## Ba<sub>5</sub>SrTe<sub>6</sub> (C2/m, no. 12)
ML-r2SCAN+rVV10 results
energy of the next conduction band above the lowest one: 0.47 eV

## TaTiY<sub>2</sub>N<sub>4</sub> (P2/m, no. 10)
ML-r²SCAN results
universal anisotropy index (5G_V/G<sub>R</sub> + K<sub>V</sub>/K<sub>R</sub> − 6): 0.107

## GaO<sub>3</sub>H<sub>3</sub> (P6<sub>3</sub>/m, no. 176)
ML-r²SCAN results
electronic polarizability: 5.16 Å³ per formula unit

## P2<sub>1</sub>/c lanthanum oxyorthosilicate (010) covered by P-31m ditantalum nitride (10-10)
ML-r2SCAN+rVV10 with HSE06 band edges results
remark: this method failed a lab check
Schottky barrier Φ<sub>p</sub>: 4.37 eV

## arsenic triiodide (AsI<sub>3</sub>) (R-3, no. 148), O<sub>As</sub> defect
ML-HSE results
remark: further charges may be stable
(0/+) level's depth below the conduction band minimum: 2.02 eV

## Ru<sub>5</sub>Ti<sub>6</sub>Sc<sub>4</sub>O<sub>25</sub> (I-4, no. 82)
ML-r2SCAN+U results
largest atomic magnetic moment: 0.70 μ_B

## U2NpO6 (P-3m1)
ML-r2SCAN+U results
net spin moment: 0.784 Bohr magnetons per atom

## Ba2In2O5 (Ima2)
ML-r²SCAN results
largest electromechanical coupling k_t²: 1.25 %

## CeBa<sub>4</sub>N<sub>4</sub> (Cc, no. 9)
ML-r2SCAN shifted to the HSE06 gap results
Δn at 589 nm: 0.30

## ordered Sc<sub>2</sub>Te<sub>1.5</sub>Se<sub>1.5</sub> (Fmm2, no. 42)
ML-r2SCAN+rVV10 shifted to the HSE06 gap results
refractive index at a wavelength of 589 nm: 4.04

## NaSrNiF6 (P-31c)
ML-r2SCAN+U results
D<sub>calc</sub>: 3.59 g/cm^3

## a-Ge–Sb–Te–Se (44 at.% Ge, 29 at.% Sb, 21 at.% Te and 6 at.% Se)
ML-r2SCAN+rVV10 results
remark: a learned potential made the glass
average coordination number Z: 3.2

## Ra<sub>2</sub>SiS<sub>4</sub> (P2<sub>1</sub>/c, no. 14)
ML-r²SCAN results
electronic band gap at the r2SCAN level without SOC: 3.58 eV

## PdAg<sub>7</sub>Ga<sub>8</sub>La<sub>7</sub> (R3m, no. 160)
ML-r²SCAN results
DOS(E<sub>F</sub>): 0.601 per eV per atom

## CuLaBaS<sub>3</sub> (Pnma, no. 62)
ML-r²SCAN results
vibrational free energy at 298 K: -27 meV/atom

## SnHg<sub>6</sub>S<sub>8</sub> (Fm-3m, no. 225)
ML-r²SCAN results
net spin moment: 0.000 Bohr magnetons per atom